According to ML-HSE06+D3, W3SeF24 [P3m1] has a predicted bandgap of 6.2 eV.

At the ML-DD-r2SCANH with spin-orbit coupling level, CaPb(BO3)2 [R-3] shows a predicted bandgap of 4.9 eV.

According to ML-r2SCAN with HSE06 band edges, RuSb in contact with Si(111), with interfacial Sn (remark: this method failed a lab check) has a barrier height Φ_Bn of 0.5 eV.

At the ML-r2SCAN level, a (001) slab of C16H16N2O5S [P2_1] shows an ionization potential of 5.6 eV.

At the ML-r2SCAN+U+rVV10 level, NaV3Sn6O17 [Cm] shows a shear modulus G of 65 GPa.

According to ML-r2SCAN, a (001) slab of Y8Sc6In6Ag [I4/mmm] has a work function Φ of 3.2 eV.

At the ML-r2SCAN+U level, Cr(GaO3)(SeO3) [P3] shows a predicted bandgap of 2.4 eV.

At the ML-r2SCAN level, the (Mg_Si + Si_Mg) defect complex in Mg3SiO [Pnma] (charge: 0) shows a formation energy of a pair of neighbouring anti-site defects of 5.1 eV.